Machine-learning estimates, not calculations

Formula; Theory; Remark; Work of separation [J/m²]
film of copper disulfide (110) on aluminum(100); ML-r2SCAN+rVV10; -; 2.14
film of MgAs₄(101) on InGaN₂(010) [wurtzite (10-10)]; ML-r2SCAN+rVV10; -; 1.52
platinum(111)–niobium pentoxide (110) interface; ML-r2SCAN+rVV10; this method failed a lab check: a work of adhesion's change between two substrates; 1.11
film of iron platinum (101) on titanium disilicide (111) (Fddd); ML-r2SCAN+rVV10; -; 3.19
P63/mmc Tl(10-10) on Fm-3m PbSe(100); ML-r2SCAN+rVV10; this method failed a lab check: work of separation; 0.56
Im-3m Mo(111) on Cmcm La3TaO7(110); ML-r2SCAN+rVV10; this method failed a lab check: work of separation; 1.85
Pd(001) on TiAl-ended Ti3AlC(001) (antiperovskite structure); ML-r2SCAN+rVV10; this method has passed no lab check, and failed one on pairs that react; 4.51
film of hafnium digermanide (021) on LuPd(110); ML-r2SCAN+rVV10; -; 2.4